{"formula": "91WO3-9ZrO2 glass (mol%)", "xc": "ML-DFT-r2SCAN", "remark": "a learned potential made the glass", "static dielectric constant ε0": 12.0}
{"formula": "61Ta2O5-39Ga2O3 glass (mol%)", "xc": "ML-DFT-r2SCAN", "remark": "a learned potential made the glass", "static dielectric constant ε0": 14.2}
{"formula": "84SnO2-9GeO2-7ZrO2 glass (mol%)", "xc": "ML-DFT-r2SCAN", "remark": "a learned potential made the glass", "static dielectric constant ε0": 14.7}
{"formula": "81.8Ta2O5-18.2MgO glass (mol%)", "xc": "ML-DFT-r2SCAN", "remark": "a learned potential made the glass", "static dielectric constant ε0": 18.5}
{"formula": "Si60B40 glass (2.583 g/cm3)", "xc": "ML-DFT-r2SCAN", "remark": "a learned potential made the glass", "static dielectric constant ε0": 21.8}
{"formula": "In40Sb6Se54 glass", "xc": "ML-DFT-r2SCAN", "remark": "a learned potential made the glass", "static dielectric constant ε0": 21.8}
{"formula": "50GeO2-41TiO2-9SiO2 glass (mol%)", "xc": "ML-DFT-r2SCAN", "remark": "a learned potential made the glass", "static dielectric constant ε0": 10.0}
{"formula": "As50Sn31Te19 glass", "xc": "ML-DFT-r2SCAN", "remark": "a learned potential made the glass", "static dielectric constant ε0": 32.0}
{"formula": "Zr43C23H13Si21 glass (1.914 g/cm3)", "xc": "ML-DFT-r2SCAN", "remark": "a learned potential made the glass", "static dielectric constant ε0": 16.6}
{"formula": "Fe46Ta40O14 glass (3.077 g/cm3)", "xc": "ML-DFT-r2SCAN", "remark": "a learned potential made the glass", "static dielectric constant ε0": 16.5}
{"formula": "Si0.5B0.3Al0.2O1.187N0.375 glass", "xc": "ML-DFT-r2SCAN", "remark": "a learned potential made the glass", "static dielectric constant ε0": 5.16}
{"formula": "Si48Sb10Te30Se12 glass", "xc": "ML-DFT-r2SCAN", "remark": "a learned potential made the glass", "static dielectric constant ε0": 13.2}
{"formula": "Si51N21H28 glass (2.331 g/cm3)", "xc": "ML-DFT-r2SCAN", "remark": "a learned potential made the glass", "static dielectric constant ε0": 10.8}
{"formula": "46.2Y2O3-48.5SiO2-5.3La2O3 glass (mol%)", "xc": "ML-DFT-r2SCAN", "remark": "a learned potential made the glass", "static dielectric constant ε0": 14.3}
{"formula": "74ZnO-26ZrO2 glass (mol%)", "xc": "ML-DFT-r2SCAN", "remark": "a learned potential made the glass", "static dielectric constant ε0": 16.5}
{"formula": "amorphous Zr96Y4 oxide", "xc": "ML-DFT-r2SCAN", "remark": "a learned potential made the glass", "static dielectric constant ε0": 24.1}
{"formula": "50SiO2-15.4B2O3-12.8Ta2O5-21.8ZrO2 glass (mol%)", "xc": "ML-DFT-r2SCAN", "remark": "a learned potential made the glass", "static dielectric constant ε0": 7.7}
{"formula": "amorphous Ti59Fe41 oxide", "xc": "ML-DFT-r2SCAN", "remark": "a learned potential made the glass", "static dielectric constant ε0": 25.3}
{"formula": "36.2In2O3-36.2Ga2O3-27.6ZnO glass (mol%)", "xc": "ML-DFT-r2SCAN", "remark": "a learned potential made the glass", "static dielectric constant ε0": 13.9}
{"formula": "80Al2O3-17Ta2O5-3Nb2O5 glass (mol%)", "xc": "ML-DFT-r2SCAN", "remark": "a learned potential made the glass", "static dielectric constant ε0": 10.6}
{"formula": "64.9ZnO-17.8WO3-12.6GeO2-4.7Al2O3 glass (mol%)", "xc": "ML-DFT-r2SCAN", "remark": "a learned potential made the glass", "static dielectric constant ε0": 12.0}
{"formula": "La22Sb26Se33As19 glass", "xc": "ML-DFT-r2SCAN", "remark": "a learned potential made the glass", "static dielectric constant ε0": 29.1}
{"formula": "Te38Si5Se57 glass", "xc": "ML-DFT-r2SCAN", "remark": "a learned potential made the glass", "static dielectric constant ε0": 18.8}
{"formula": "68SiO2-27ZrO2-5BaO glass (mol%)", "xc": "ML-DFT-r2SCAN", "remark": "a learned potential made the glass", "static dielectric constant ε0": 7.27}
{"formula": "amorphous Sr50Ca33Hf17 oxide", "xc": "ML-DFT-r2SCAN", "remark": "a learned potential made the glass", "static dielectric constant ε0": 14.3}
{"formula": "amorphous W67Ta33 oxide", "xc": "ML-DFT-r2SCAN", "remark": "a learned potential made the glass", "static dielectric constant ε0": 13.7}
{"formula": "B0.5Si0.26La0.24O1.067N0.375 glass", "xc": "ML-DFT-r2SCAN", "remark": "a learned potential made the glass", "static dielectric constant ε0": 10.0}
{"formula": "amorphous Ge45Ga11Se38S6", "xc": "ML-DFT-r2SCAN", "remark": "a learned potential made the glass", "static dielectric constant ε0": 20.0}
{"formula": "67HfO2-18ZnO-15SrO glass (mol%)", "xc": "ML-DFT-r2SCAN", "remark": "a learned potential made the glass", "static dielectric constant ε0": 17.3}
{"formula": "Hf57N43 glass (2.558 g/cm3)", "xc": "ML-DFT-r2SCAN", "remark": "a learned potential made the glass", "static dielectric constant ε0": 17.3}
{"formula": "SiScON glass (30.6 at.% Si, 5.4 at.% Sc, 53.1 at.% O and 10.9 at.% N)", "xc": "ML-DFT-r2SCAN", "remark": "a learned potential made the glass", "static dielectric constant ε0": 6.01}
{"formula": "32.8Bi2O3-54SiO2-13.1La2O3 glass (mol%)", "xc": "ML-DFT-r2SCAN", "remark": "a learned potential made the glass", "static dielectric constant ε0": 17.2}